# Neural-network predictions for possibly hypothetical materials (not simulated directly)

ML-DFT (r2SCAN) predicts that Mn<sub>7</sub>CuAs<sub>2</sub> in I4/mmm, No. 139 has a shear modulus of 46.6 GPa.
ML-DFT (r2SCAN) gives Fe<sub>26</sub>Ni<sub>6</sub>Ge<sub>3</sub>B<sub>6</sub> in C2/m, No. 12 a shear modulus of 76 GPa.
ML-DFT (r2SCAN) predicts that InTi<sub>4</sub>N<sub>5</sub> in R3, No. 146 has a shear modulus of 112 GPa.
ML-DFT (r2SCAN) gives Li<sub>2</sub>Be<sub>2</sub>Ni<sub>7</sub>ScAl<sub>12</sub>O<sub>36</sub> in P1, No. 1 a shear modulus of 122 GPa.
ML-DFT (r2SCAN) predicts that Bi<sub>4</sub>As<sub>4</sub>O<sub>11</sub>S in P1, No. 1 has a shear modulus of 19.0 GPa.
ML-DFT (r2SCAN) predicts that W<sub>2</sub>Si<sub>3</sub> in I4/mmm, No. 139 has a shear modulus of 176 GPa.
ML-DFT (r2SCAN) gives CZnPdGa in F-43m, No. 216 a shear modulus of 38.1 GPa.
ML-DFT (r2SCAN) gives Ca<sub>3</sub>Y<sub>2</sub>WO<sub>9</sub> in P-3m1, No. 164 a shear modulus of 64 GPa.
ML-DFT (r2SCAN) predicts that Ba2Y13NbSn in P-4m2 has a shear modulus of 20.6 GPa.
ML-r2SCAN+rVV10 gives (H<sub>3</sub>O)(HF)<sub>3</sub>F in P-1, No. 2 a shear modulus of 7.0 GPa.
ML-r2SCAN+rVV10 gives K<sub>3</sub>MnCoO<sub>5</sub> in P1, No. 1 a shear modulus of 19.2 GPa.
ML-r2SCAN+rVV10 predicts that C<sub>10</sub>H<sub>9</sub>Mo<sub>2</sub>N<sub>3</sub>O<sub>8</sub> in P-1, No. 2 has a shear modulus of 10.8 GPa.